Surrogate-model predictions

| Formula | Symmetry | Case | Method | Result |
|---|---|---|---|---|
| tetragonal SrTiO3 | I4/mcm | Cd on Sr's site next to S on O's site | surrogate DFT-HSE06 | pair binding energy for Cd_Sr (q = 0) + S_O (q = +6) + 2 h⁺ -> (Cd_Sr–S_O) (q = +8) (isolated defects minus complex) 0.85 eV |
| AlN | - | defect pair of Al-site Zr and Al-site Nb | ML-DFT-HSE06 | pair binding energy for Nb_Al (q = -1) + Zr_Al (q = -1) -> (Nb_Al–Zr_Al) (q = -2) (isolated defects minus complex) 1.31 eV |
| GaN | - | defect pair of interstitial Mn and Ga-site Ca | surrogate DFT-HSE06 | pair binding energy for Ca_Ga (q = -1) + Mnᵢ (q = 0) -> (Ca_Ga–Mnᵢ) (q = -1) (isolated defects minus complex) 0.38 eV |
| diamond cubic Si | Fd-3m | interstitial Fe next to interstitial Si | surrogate DFT-HSE06 | pair binding energy for Feᵢ (q = 0) + Siᵢ (q = -1) -> (Feᵢ–Siᵢ) (q = -1) (isolated defects minus complex) 1.55 eV |